Surrogate-model predictions

Al2O3, Ta(i) in the 0 charge state, corundum
functional: ML-predicted r2SCAN
long-range migration barrier: 2.17 eV

AlN, Re on the Al site paired with a Al vacancy with charge -4, wurtzite
functional: surrogate r2SCAN
migration barrier: 2.61 eV

anatase TiO2, interstitially diffusing Ni, q = 0
functional: estimated r2SCAN
rate-limiting migration barrier: 0.57 eV

zinc-blende GaP, Ru on interstitial sites, q = +1
functional: estimated HSE06
kinetic barrier to long-range diffusion: 0.9 eV

zinc-blende InP, P-site Cl with an adjacent P vacancy with charge +1
functional: ML-r2SCAN
migration energy: 2.2 eV

fcc Au, vacancy-mediated vanadium diffusion on the Au sublattice
functional: estimated r2SCAN
migration barrier: 0.67 eV

SiO2 in P3221, interstitial P [0], α-quartz
functional: surrogate HSE06
migration enthalpy: 1.13 eV

GaSb, vacancy-assisted Ni on Ga sites (with V_Ga) in the 0 charge state, zinc-blende
functional: estimated r2SCAN
kinetic barrier to long-range diffusion: 1.44 eV

zinc-blende BAs, interstitially diffusing Sb, q = +1
functional: ML-estimated r2SCAN
migration energy: 1.62 eV

WS2 in P63/mmc, +1 state of interstitial Cl, bulk 2H
functional: estimated r2SCAN
migration barrier: 1.24 eV

4H-SiC, Re_Si + V_Si complex in charge state +2
functional: ML-estimated r2SCAN
hopping barrier for long-range diffusion: 5.07 eV

HfO2, vacancy-mediated As_O (V_O partner) with charge +1, monoclinic
functional: ML-predicted r2SCAN
long-range migration barrier: 2.88 eV

BN in P63/mmc, Cl_N with a neighbouring V_N in charge state +3, hexagonal
functional: estimated HSE06
kinetic barrier to long-range diffusion: 5.46 eV

tetragonal ZrO2, Ti_Zr-V_Zr pair with charge -4
functional: ML-r2SCAN
rate-limiting migration barrier: 2.94 eV

La2O3 in P-3m1, vacancy-mediated Cl diffusion, hexagonal, on O's site, paired with a vacancy of O, charge +3
functional: ML-r2SCAN
migration barrier: 1.42 eV

Sc2O3 in Ia-3, La_Sc + V_Sc complex carrying total charge -3, bixbyite
functional: ML-predicted r2SCAN
rate-limiting migration barrier: 2.78 eV